Machine-learning estimates, not calculations

β-Ga2O3 (C2/m), Se on O's site next to W on Ga's site; ML-estimated HSE06; complex binding energy ((Se_O-W_Ga)× formed from Se_O× + W_Ga×, energy cost of separating the pair): 0.18 eV
HfZrO₄ (Pc, monoclinic), (F_O–Cd_Zr) defect complex, ordered alloy; ML-estimated HSE06; complex binding energy ((Cd_Zr-F_O)× formed from Cd_Zr′ + F_O•, energy cost of separating the pair): 0.56 eV
baddeleyite (ZrO₂), (N_O–In_Zr) defect complex; surrogate HSE06; complex binding energy ((In_Zr-N_O)′′ formed from In_Zr′ + N_O′, energy cost of separating the pair): -0.17 eV
molybdenite (MoS₂) (P6₃/mmc, hexagonal), (Liᵢ–C_S) defect complex; ML-predicted HSE06; complex binding energy ((C_S-Liᵢ)• formed from C_S× + Liᵢ•, energy cost of separating the pair): 0.37 eV